ML estimates for real and hypothetical materials (not simulated directly).

At the ML-r2SCAN with hybrid band edges level, an a-Zr<sub>0.7</sub>Al<sub>0.3</sub>O<sub>1.59</sub>N<sub>0.18</sub>/GaN stack (remark: a learned potential made the glass; this method failed a lab check) shows a conduction band discontinuity (insulator minus the semiconductor) of 1.4 eV.